a-(SnO2)0.43(ZrO2)0.304(Ga2O3)0.139(In2O3)0.127
functional: ML-r2SCAN+rVV10
remark: a learned potential made the glass
formation energy per atom (E_form): -2.28 eV/atom

a-Hf0.82Al0.18O0.12N1.19
functional: ML-r2SCAN+rVV10
remark: a learned potential made the glass
formation energy per atom (E_form): -1.91 eV/atom

Al87Cu13 metallic glass (at.%, 2.289 g/cm3)
functional: ML-r2SCAN+rVV10
remark: a learned potential made the glass
formation energy per atom (E_form): 0.13 eV/atom

amorphous W49B42Ni9
functional: ML-r2SCAN
remark: a learned potential made the glass
formation energy per atom (E_form): 0.02 eV/atom

amorphous W81Al19 oxynitride with 5% N
functional: ML-r2SCAN+rVV10
remark: a learned potential made the glass
formation energy per atom (E_form): -2.29 eV/atom

a-Si0.72Al0.23Ta0.05O1.14N0.51
functional: ML-r2SCAN+rVV10
remark: a learned potential made the glass
formation energy per atom (E_form): -2.35 eV/atom

a-Si0.68B0.16Y0.09Al0.07O0.92N0.61
functional: ML-r2SCAN+rVV10
remark: a learned potential made the glass
formation energy per atom (E_form): -2.17 eV/atom

a-Hf0.76Lu0.24O1.1N0.52
functional: ML-r2SCAN+rVV10
remark: a learned potential made the glass
formation energy per atom (E_form): -3.07 eV/atom

amorphous Ga58Te42
functional: ML-r2SCAN+rVV10
remark: a learned potential made the glass
formation energy per atom (E_form): -0.20 eV/atom

a-Si0.56Y0.32B0.12O1.53N0.17
functional: ML-r2SCAN+rVV10
remark: a learned potential made the glass
formation energy per atom (E_form): -3.01 eV/atom

a-Si0.84Mg0.16O0.74N0.74
functional: ML-r2SCAN+rVV10
remark: a learned potential made the glass
formation energy per atom (E_form): -1.95 eV/atom

a-Hf0.93Si0.07O1.56N0.3
functional: ML-r2SCAN+rVV10
remark: a learned potential made the glass
formation energy per atom (E_form): -3.34 eV/atom

a-Fe59P35C6 (at.%)
functional: ML-r2SCAN
remark: a learned potential made the glass
formation energy per atom (E_form): -0.06 eV/atom

amorphous Hf71Ti20Nb9 oxynitride with 15% N
functional: ML-r2SCAN+rVV10
remark: a learned potential made the glass
formation energy per atom (E_form): -3.27 eV/atom

a-(Ta2O5)0.527(MgO)0.412(BaO)0.061
functional: ML-r2SCAN+rVV10
remark: a learned potential made the glass
formation energy per atom (E_form): -3.06 eV/atom

a-(SiO2)0.67(MgO)0.33
functional: ML-r2SCAN+rVV10
remark: a learned potential made the glass
formation energy per atom (E_form): -2.97 eV/atom

W63Al20Mo10Ni7 metallic glass (at.%)
functional: ML-r2SCAN
remark: a learned potential made the glass
formation energy per atom (E_form): 0.24 eV/atom

a-(TiO2)0.576(GeO2)0.377(Al2O3)0.047
functional: ML-r2SCAN+rVV10
remark: a learned potential made the glass
formation energy per atom (E_form): -2.69 eV/atom

a-Hf0.86Al0.14O1.07N0.57
functional: ML-r2SCAN+rVV10
remark: a learned potential made the glass
formation energy per atom (E_form): -2.93 eV/atom

a-(ZnO)0.784(Ga2O3)0.136(GeO2)0.08
functional: ML-r2SCAN+rVV10
remark: a learned potential made the glass
formation energy per atom (E_form): -1.69 eV/atom

a-Ta14Te86 (at.%)
functional: ML-r2SCAN+rVV10
remark: a learned potential made the glass
formation energy per atom (E_form): -0.05 eV/atom

a-(In2O3)0.35(Ga2O3)0.317(WO3)0.333
functional: ML-r2SCAN+rVV10
remark: a learned potential made the glass
formation energy per atom (E_form): -1.98 eV/atom

a-(ZrO2)0.369(TeO2)0.346(Bi2O3)0.117(PbO)0.168
functional: ML-r2SCAN+rVV10
remark: a learned potential made the glass
formation energy per atom (E_form): -2.09 eV/atom

amorphous Pb25Te75
functional: ML-r2SCAN+rVV10
remark: a learned potential made the glass
formation energy per atom (E_form): -0.07 eV/atom